Estimates from a network trained on simulations for known or invented materials (not first-principles results):

According to ML-DFT-r2SCAN, Sr2Al3P4Ge (P-4m2) has an intensity reflection coefficient at 633 nm of 29.2 %.
According to ML-DFT-r2SCAN, Ag4SnMg5 (P4/mmm, No. 123) has an intensity reflection coefficient at 633 nm of 81.5 %.
According to ML-DFT-r2SCAN, Mg2Y (I4/mmm, No. 139) has an intensity reflection coefficient at 633 nm of 57.3 %.
At the ML-DFT-r2SCAN level, TiNbPt4 (C2/m) shows an intensity reflection coefficient at 633 nm of 50.0 %.
According to ML-DFT-r2SCAN, MnZn2Pt2PdZr3 (Amm2, No. 38) has an intensity reflection coefficient at 633 nm of 55.1 %.
At the ML-r2SCAN+rVV10 level, Ag2Te3 (R-3m, No. 166) shows an intensity reflection coefficient at 633 nm of 82.5 %.
At the ML-DFT-r2SCAN level, AlOsMn2 (F-43m, No. 216) shows an intensity reflection coefficient at 633 nm of 53.0 %.
At the ML-DFT-r2SCAN level, La4Rh2Zn3 (C2/m) shows an intensity reflection coefficient at 633 nm of 54.8 %.
At the ML-DFT-r2SCAN level, Mg5TaIr6 (Immm) shows an intensity reflection coefficient at 633 nm of 52.4 %.
At the ML-DFT-r2SCAN level, Sn4Ti2Sr (Immm, No. 71) shows an intensity reflection coefficient at 633 nm of 50.1 %.
At the ML-DFT-r2SCAN level, S2Ru4InAs3 (P-4m2, No. 115) shows an intensity reflection coefficient at 633 nm of 47.6 %.
At the ML-DFT-r2SCAN level, Co5Nb4Ba (P4/mmm, No. 123) shows an intensity reflection coefficient at 633 nm of 54.0 %.
According to ML-DFT-r2SCAN, TaAu2Ni5 (I4/mmm) has an intensity reflection coefficient at 633 nm of 64.9 %.
According to ML-DFT-r2SCAN, PdLa4Ni5 (Cmmm, No. 65) has an intensity reflection coefficient at 633 nm of 56.4 %.
At the ML-DFT-r2SCAN level, Y6GaSi2 (Immm) shows an intensity reflection coefficient at 633 nm of 50.9 %.
According to ML-DFT-r2SCAN, In2AgY (R-3m, No. 166) has an intensity reflection coefficient at 633 nm of 58.3 %.